formula, symmetry, functional, real permittivity ε′ at 633 nm
LaRh2Pt, P4mm, ML-DFT-r2SCAN, -9.2
tetragonal Ti₂VRuC, P4/mmm, ML-DFT-r2SCAN, 8.6
rhombohedral La₃Sc₃PtIn₂, R3̄, ML-DFT-r2SCAN, -2.9
VPd3, Pm-3m, ML-DFT-r2SCAN, -3.7